Estimates for ideal, clean interfaces

Pnnm OsSb2(110) on R-3 CaSnO3(10-14) by ML-estimated r²SCAN+rVV10 => work per unit area to separate the interface into two free surfaces 0.7 J/m²
PrCd (100)/NbO (100) interface by ML-estimated r²SCAN+rVV10 => work per unit area to separate the interface into two free surfaces 2.4 J/m²
FePt (001)/Ag (100) interface by ML-estimated r²SCAN+rVV10 => work per unit area to separate the interface into two free surfaces 2.7 J/m²
Mo5Ge3 (100)/rhombohedral Al2O3 (01-12) interface by ML-estimated r²SCAN+rVV10 (remark: this method failed a lab check: work of separation) => work per unit area to separate the interface into two free surfaces 1.5 J/m²
Pt2Si (101)/Ni3Sn4 (001) interface by ML-estimated r²SCAN+rVV10 => work per unit area to separate the interface into two free surfaces 2.2 J/m²
Bi (01-12)/Ag2GeS3 (110) interface by ML-estimated r²SCAN+rVV10 (remark: this method failed a lab check: work of separation) => work per unit area to separate the interface into two free surfaces 0.6 J/m²
Li (110)/TbZn (110) interface by ML-estimated r²SCAN+rVV10 => work per unit area to separate the interface into two free surfaces 1.6 J/m²
Li (110)/NbIr3 (100) interface by ML-estimated r²SCAN+rVV10 => work per unit area to separate the interface into two free surfaces 3.5 J/m²
MgPSe3 (0001)/6H SiC (0001)B interface by ML-estimated r²SCAN+rVV10 => work per unit area to separate the interface into two free surfaces 0.7 J/m²
C2/m Ni3Sn4(001) on Fd-3m LaRu2(100) by ML-estimated r²SCAN+rVV10 => work per unit area to separate the interface into two free surfaces 2.7 J/m²
TaS3 (10-2)/Rh2P (111) interface by ML-estimated r²SCAN+rVV10 => work per unit area to separate the interface into two free surfaces 1.1 J/m²
F-43m ScNiBi(110) on Immm Rb2PtS2(001) by ML-estimated r²SCAN+rVV10 => work per unit area to separate the interface into two free surfaces 0.4 J/m²